# Machine-learning estimates for possibly hypothetical materials

According to ML-r2SCAN shifted to the HSE06 gap, triclinic SrP5 (strontium phosphide) (space group P1) has a direct optical absorption onset E_onset at 10 μm⁻¹ of 1.98 eV.

According to ML-PBEsol, Cr8S (space group I4/mmm) has a net magnetization of 0.000 Bohr magnetons per atom.

According to ML-r2SCAN, tetragonal TiSn5P (titanium tin phosphide) (space group P4/mmm) has an elastic stiffness constant C66 of 28.2 GPa.

According to ML-r2SCAN+U, rhombohedral PbCo3V2O10H2 (space group R-3m) has a density of 5.38 g/cm³.

According to ML-r2SCAN+rVV10, tetragonal U5Sb4O (space group I4/m) has an average phonon frequency of 120 1/cm.

According to ML-r2SCAN, hexagonal Mg3BN3 (space group P63/m) has a transverse speed of sound of 5.92 km/s.

At the ML-r2SCAN+rVV10 level, tetragonal intermetallic AgSnBi2 (space group I-42d) shows an elastic stiffness constant C66 of 6.5 GPa.

At the ML-r2SCAN level, triclinic PbAsF7 (space group P-1) shows an incompressibility K of 36 GPa.